Predictions of a model fitted to DFT for real and hypothetical materials (not calculations)

ML-r2SCAN+rVV10 with HSE06 band edges predicts that single-layer GaTe contacted by Cd(0001) (remark: this method failed a lab check) has a barrier height ΦBn of 0.36 eV.
ML-r2SCAN+rVV10 with HSE06 band edges predicts that single-layer MoSi₂N₄ contacted by Pt(110) (remark: this method failed a lab check) has a barrier height ΦBn of 0.45 eV.
ML-r2SCAN+rVV10 with HSE06 band edges gives monolayer SnO on Au(110) (remark: this method failed a lab check) a barrier height ΦBn of 1.60 eV.
ML-r2SCAN+rVV10 with HSE06 band edges predicts that single-layer HfS₂ contacted by Ag(111) (remark: this method failed a lab check) has a barrier height ΦBn of 0.24 eV.
ML-r2SCAN+rVV10 with HSE06 band edges gives single-layer PtSe₂ contacted by VN(100) (remark: this method failed a lab check) a barrier height ΦBn of 0.52 eV.
ML-r2SCAN+rVV10 with HSE06 band edges gives single-layer GeS contacted by Cu(100) (remark: this method failed a lab check) a barrier height ΦBn of 0.87 eV.
ML-r2SCAN+rVV10 with HSE06 band edges predicts that single-layer SnO contacted by RuO₂(110) (remark: this method failed a lab check) has a barrier height ΦBn of 2.32 eV.
ML-r2SCAN+rVV10 with HSE06 band edges predicts that single-layer h-BN contacted by Cd(10-10) (remark: this method failed a lab check) has a barrier height ΦBn of 2.71 eV.